Q: What does ML-r2SCAN+rVV10 with HSE06 band edges give for a Na (110) coating on MgWO4 (010)?
A: The n-type Schottky barrier is 0.29 eV.